Surrogate-model predictions

Q: What does ML-predicted HSE give for sulfur interstitial migration in 3C-silicon carbide (2- charge state)?
A: The migration barrier is 1.87 eV.

Q: What does surrogate r²SCAN give for ruthenium interstitial migration in monoclinic hafnium oxide (2+ charge state)?
A: The migration barrier is 3.8 eV.